# Learned estimates of DFT results for known or invented materials (not first-principles results)

P4/mmm PdHg(110) on Fm-3m K2PtCl6(110) was studied in ML-r2SCAN+rVV10 with HSE06 band edges (remark: this method failed a lab check), where its φBn equals 0.34 eV.
Within ML-r2SCAN with HSE06 band edges, MoIr₃ on a BP(001) substrate (remark: this method failed a lab check) is found to have a φBn of 1.25 eV.